Cs₃SeI (space group Cmcm), (130) face / ML-r²SCAN / IP 3.21 eV
amorphous Al₀.₈La₀.₂O₁.₅/GaN heterojunction / ML-r2SCAN with hybrid band edges (remark: a learned potential made the glass; this method failed a lab check) / conduction band offset (Al₀.₈La₀.₂O₁.₅ relative to GaN) 2.43 eV
Ag(001) on W5Si3(101) (W5Si3 structure) / ML-r2SCAN+rVV10 (remark: this method failed a lab check) / W_sep 2.50 J m-2
amorphous Si71Lu29 oxynitride with 32% N / ML-r2SCAN+rVV10 (remark: a learned potential made the glass) / gravimetric density 4.63 g/cm³
ZnGeO₃ (space group Pnma), Ge/Zn site exchange, charge: 0 / ML-r²SCAN / formation energy of a pair of neighbouring anti-site defects 1.17 eV
single-layer BiOBr/Ti₃C₂Cl₂ / ML-r2SCAN+rVV10 / unrelaxed work of adhesion 0.22 J m-2
Zn₂LiBS₄ (space group I-42m) / ML-r²SCAN / κ_L (avg., isotopically pure, 300 K, r2SCAN-BTE) 14.9 W/(m K)
Ni₂ScMgN₄ (space group Imma) / ML-r²SCAN / elastic shear modulus 102 GPa
BaSnO₃(100) covered by ZrCoBi(110) / ML-r2SCAN+rVV10 with HSE06 band edges / valence band offset (ZrCoBi relative to BaSnO₃) 2.75 eV
a-Te-As (30 at.% As, balance Te) / an ML model of a learned potential / specific mass 5.57 g/cm³
Ni₀.₅₄Al₀.₃₂Si₀.₁₄ metallic glass / ML-r²SCAN (remark: a learned potential made the glass) / gravimetric density 6.18 g/cm³
Al0.5Ga0.5N/In0.3125Al0.6875N on In0.125Ga0.875N(0001) / ML-HSE06 + spin-orbit coupling (remark: this method failed a lab check) / conduction band offset (In₀.₃₁₂₅Al₀.₆₈₇₅N relative to Al₀.₅Ga₀.₅N) -0.68 eV
VPt on Si(100) / ML-r2SCAN with HSE06 band edges (remark: this method failed a lab check) / n-SBH 0.62 eV
SrIn₂O₄(001) covered by ScAlN₂(100) [wurtzite (11-20)], coincidence cell 3 / ML-r2SCAN+rVV10 with HSE06 band edges / valence band offset (ScAlN₂ relative to SrIn₂O₄) 1.77 eV
MgZr–amorphous ZrO₂ interface / ML-r²SCAN (remark: a learned potential made the glass) / unrelaxed W_sep 2.48 J m-2
single-layer MoSSe (Se side down)/Cd(10-10) / ML-r2SCAN+rVV10 with HSE06 band edges (remark: this method failed a lab check) / n-SBH 0.68 eV
AlAs–InP heterointerface, pseudomorphic on InP(001) / ML-HSE06 + spin-orbit coupling (remark: this method failed a lab check) / conduction band offset (InP relative to AlAs) -0.33 eV
amorphous AlSmO₃/single-layer WS₂ heterojunction / ML-r2SCAN with hybrid band edges (remark: a learned potential made the glass; this method failed a lab check; 4f levels left out) / conduction band offset (AlSmO₃ relative to WS₂) 2.77 eV
ZnCrO4 (space group Pnma) / ML-HSE06, on the structure from r2SCAN / ion-clamped dielectric constant from the HSE06 hybrid functional 3.94
Zn4As2Se (space group I-42d), Cu on Zn's site / an ML model of the study of a defect (r2SCAN+rVV10, against HSE06's band edges, with one trapped carrier's self-interaction removed) (remark: further charges may be stable) / ΔE_f of the defect at midgap under optimal growth conditions for its formation 0.35 eV
a-Si₀.₇₂Zr₀.₁₅P₀.₁₃O₂.₀₆ / ML-r2SCAN with HSE06's shift (remark: a learned potential made the glass; this method failed a lab check) / predicted band gap energy by the Tauc method 6.13 eV
Sc₂GaSi₂Pd (space group P-4m2) / ML-r²SCAN / electron-phonon resistivity at 300 K 30.8 μΩ-cm
CaSnO₃–Ba₀.₅Sr₀.₅TiO₃ heterointerface, pseudomorphic on Sr₀.₅Pb₀.₅Zr₀.₂₅Ge₀.₇₅O₃(001) / an ML model of a dielectric-dependent hybrid + spin-orbit coupling (remark: this method failed a lab check) / valence band offset (CaSnO₃ relative to Ba₀.₅Sr₀.₅TiO₃) -1.14 eV
GaMn₂Sr₃O₉ (space group P-3m1) / ML-r2SCAN+U / ω_p 1.71 eV